Estimates for ideal, clean interfaces

BP(110) (F-43m) on Pb2O3(100) (P21/c) by ML-estimated r2SCAN+rVV10 → interfacial work of separation 0.5 J/m²
Cr3C2(100) (Pnma) on Ti3AlN(110) (Pm-3m) by ML-estimated r2SCAN+rVV10 → interfacial work of separation 5 J/m²
P4/mmm NbIr(101) on F-43m InP(111)A by ML-estimated r2SCAN+rVV10 (remark: this method failed a lab check: work of separation) → interfacial work of separation 2.5 J/m²
I4/mmm Pt2Si(101) on P-4m2 AlInAs2(100) [zincblende (110)] by ML-estimated r2SCAN+rVV10 (remark: this method failed a lab check: work of separation) → interfacial work of separation 1.5 J/m²